Q: What does an ML model of the study of adsorption in HSE06+D4 (starting from r²SCAN's structures) give for Pd<sub>7</sub>SnCu<sub>2</sub>(118) in #139?
A: The HSE06-D4 adsorption energy of OH is 0.31 eV.

Q: What does ML-r²SCAN give for Hf<sub>3</sub>Mn<sub>2</sub>Ga(221) in #123?
A: The surface energy per unit area is 2.12 J/m².

Q: What does ML-r²SCAN give for MgCoRu2C in P4/mmm?
A: The shear modulus G is 114 GPa.

Task: estimate the ML-r²SCAN result for a-SiO<sub>2</sub>/(Ag,P)O<sub>x</sub>/a-HfO<sub>2</sub> (Ag:P = 75:25 in the interlayer) (remark: a learned potential made the glass; this method failed a lab check; the HfO2 is largely crystalline).
Answer: threshold voltage shift -0.903 V